Estimated by a model fitted to DFT

| Crystal | Theory | Remark | W_sep [J/m²] |
|---|---|---|---|
| cubic BaMoO₃(110) deposited on cubic ZrO₂(110) | ML-r2SCAN+rVV10 | this method failed a lab check: work of separation | 1.96 |
| cubic YPt₃(100) deposited on orthorhombic PtSi(100) | ML-r2SCAN+rVV10 | - | 4.14 |
| Zr(0001) on HfSiO4(101) (zircon structure) | ML-r2SCAN+rVV10 | this method failed a lab check: a work of adhesion's change between two substrates | 2.17 |
| CaCu5-type YCo₅(0001) deposited on trigonal HfS₂(0001) | ML-r2SCAN+rVV10 | this method failed a lab check: work of separation | 1.57 |
| cubic Ta₃Al₂C(110) deposited on monoclinic NbAs₂(201̄) | ML-r2SCAN+rVV10 | - | 2.99 |
| rhombohedral NaHoS₂(101̄4) deposited on orthorhombic perovskite BaTiO₃(100) | ML-r2SCAN+rVV10 | - | 1.65 |
| B1 KI(110) deposited on scheelite-type SrZnF₄(101) | ML-r2SCAN+rVV10 | - | 0.54 |
| Zr(0001) on ZrN(110) (rock salt structure) | ML-r2SCAN+rVV10 | this method has passed no lab check, and failed one on pairs that react | 3.93 |
| Pm-3m YMg(100) on P-3m1 Nd2O3(01-11) | ML-r2SCAN+rVV10 | this method failed a lab check: work of separation | 1.51 |
| bct In(101) deposited on rhombohedral YI₃(0001) | ML-r2SCAN+rVV10 | this method failed a lab check: work of separation | 0.24 |
| tetragonal Mo₂B(101) deposited on tetragonal LaOF(101) | ML-r2SCAN+rVV10 | this method failed a lab check: work of separation | 1.48 |
| hexagonal Ru(101̄0) deposited on tetragonal BiOCl(001) | ML-r2SCAN+rVV10 | this method failed a lab check: work of separation | 0.76 |
| cubic LaSe(100) deposited on orthorhombic AuSn₄(110) | ML-r2SCAN+rVV10 | - | 1.45 |
| CsCl-type TiTc(100) deposited on B2 PrCd(100) | ML-r2SCAN+rVV10 | - | 3.69 |
| Fm-3m Pb(100) on Pm-3m YZn(100) | ML-r2SCAN+rVV10 | - | 2.2 |
| hexagonal NbN(101̄1) deposited on Chevrel-phase Mo₃Te₄(112̄0) | ML-r2SCAN+rVV10 | - | 1.69 |
| P63/mmc Tc(10-10) on P63mc ZnO(10-10) | ML-r2SCAN+rVV10 | this method failed a lab check: work of separation | 2.23 |
| body-centered cubic Na(100) deposited on cubic LaH₂(111) | ML-r2SCAN+rVV10 | - | 0.51 |
| cubic RuAl(100) deposited on rhombohedral PdCoO₂(011̄2) | ML-r2SCAN+rVV10 | - | 3.13 |
| cubic TbHg(111) deposited on hexagonal V₂AlC(0001) | ML-r2SCAN+rVV10 | - | 3.3 |
| trigonal SrMg₂Sb₂(0001) deposited on α-BaCu₂Se₂(101) | ML-r2SCAN+rVV10 | - | 0.79 |
| tetragonal MoO₂(100) deposited on monoclinic YTaO₄(010) | ML-r2SCAN+rVV10 | this method failed a lab check: work of separation | 0.9 |
| hexagonal MoP(101̄1) deposited on hexagonal VB₂(101̄1) | ML-r2SCAN+rVV10 | - | 3.15 |
| NaCl-type InTe(100) deposited on scheelite HfGeO₄(001) | ML-r2SCAN+rVV10 | this method failed a lab check: work of separation | 0.36 |
| orthorhombic GdAlO₃(001) deposited on ferroelectric orthorhombic HfO₂(110) | ML-r2SCAN+rVV10 | - | 2.57 |
| face-centered cubic Ag(111) deposited on trigonal Ti₃O(101̄1) | ML-r2SCAN+rVV10 | - | 2.84 |
| orthorhombic FeB(110) deposited on α-Ge₃N₄(101̄0) | ML-r2SCAN+rVV10 | this method failed a lab check: work of separation | 2.64 |
| hexagonal YCu₅(101̄0) deposited on orthorhombic SrSn(111) | ML-r2SCAN+rVV10 | - | 1.64 |
| ZrN(001)/Zn(0001) interface | ML-r2SCAN+rVV10 | this method has passed no lab check, and failed one on pairs that react | 1.7 |
| A15 W(110) deposited on hexagonal WSe₂(0001) | ML-r2SCAN+rVV10 | this method failed a lab check: work of separation | 1.14 |
| hexagonal BeO(101̄0) deposited on cubic AlP(110) | ML-r2SCAN+rVV10 | - | 0.43 |
| P63/mmc Hf2S(10-12) on Pnma BiF3(010) | ML-r2SCAN+rVV10 | this method failed a lab check: work of separation | 2.61 |